Estimated by a model fitted to DFT

| Formula | Theory | Remark | Work of separation [J/m^2] |
|---|---|---|---|
| O-terminated PdCoO2(0001)/Os(0001) interface | estimated r2SCAN+rVV10 | this method has passed no lab check, and failed one on pairs that react | 3.36 |
| film of Co2Si(001) on LaGa2(0001) | estimated r2SCAN+rVV10 | - | 3.23 |
| film of AlN(0001)A on TbVO4(100) | estimated r2SCAN+rVV10 | - | 1.76 |
| Al3Sc(111) on N-ended TaN(11−21) (ε-TaN structure) | estimated r2SCAN+rVV10 | this method has passed no lab check, and failed one on pairs that react | 2.6 |
| film of ScGe(001) on CuAl(11-2) | estimated r2SCAN+rVV10 | - | 2.29 |
| film of PrCd(110) on orthorhombic perovskite BaTiO3(100) | estimated r2SCAN+rVV10 | this method failed a lab check: work of separation | 2 |
| film of Ta2C(0001) on TaNi2(110) | estimated r2SCAN+rVV10 | - | 5.26 |
| Im-3m K(110) on P4/mmm FePt(001) | estimated r2SCAN+rVV10 | - | 1.38 |